Output of a DFT surrogate for materials that may not exist

[an ML model of a dielectric-dependent hybrid with spin–orbit coupling] β-AlGaO3/β-Ga2O3 heterojunction, pseudomorphic on β-Al0.75In0.25GaO3(010) (remark: this method failed a lab check): electron barrier from the first layer into the second = -1.1 eV